Estimated by a model fitted to DFT

{"compound": "NaAlF₄ (010)/CsBr (110) interface", "method": "ML-estimated r2SCAN+rVV10", "work of separation [J/m²]": 0.3}
{"compound": "Ti₂GaC (0001)/Co₂AlSi₂ (11-20) interface", "method": "ML-estimated r2SCAN+rVV10", "work of separation [J/m²]": 4.45}
{"compound": "RuS₂ (100)/K₂Te (110) interface", "method": "ML-estimated r2SCAN+rVV10", "work of separation [J/m²]": 0.58}
{"compound": "Ir (111) deposited on MoN-ended MoN (11−20) (δ-MoN type)", "method": "ML-estimated r2SCAN+rVV10", "remark": "this method has passed no lab check, and failed one on pairs that react", "work of separation [J/m²]": 4.18}